# Machine-learning estimates for materials that may not exist

[ML-r²SCAN] Ag₂CaLaNi₂ [No. 227]: Debye temperature of the mean phonon frequency = 221 K
[ML-r2SCAN+U] Cu₂O₄RhSc [No. 164]: Debye temperature of the mean phonon frequency = 672 K
[ML-r²SCAN] K6ZnSn2 [C2/m]: Debye temperature of the mean phonon frequency = 163 K
[ML-r²SCAN] Ga₄GeO₁₀Pb [No. 10]: Debye temperature of the mean phonon frequency = 731 K
[ML-r2SCAN+rVV10] Br₈NNb₃O₄ [No. 14]: Debye temperature of the mean phonon frequency = 476 K
[ML-r2SCAN+U] F₃NRbV [No. 55]: Debye temperature of the mean phonon frequency = 586 K
[ML-r²SCAN] Al₇P₈Sc [No. 115]: Debye temperature of the mean phonon frequency = 558 K
[ML-r2SCAN+rVV10] V2PTe10 [P21212]: Debye temperature of the mean phonon frequency = 252 K
[ML-r2SCAN+U] BaMn3CrSi4O15 [P21212]: Debye temperature of the mean phonon frequency = 866 K
[ML-r²SCAN] Hf₂O₅Sr [No. 2]: Debye temperature of the mean phonon frequency = 631 K
[ML-r²SCAN] HfNa₂O₇Si₂ [No. 2]: Debye temperature of the mean phonon frequency = 825 K
[ML-r²SCAN] BiOsSb [No. 14]: Debye temperature of the mean phonon frequency = 255 K